ZnO(0001̄)/NbGe₂ interface | ML-r²SCAN | interface energy 1.12 J/m²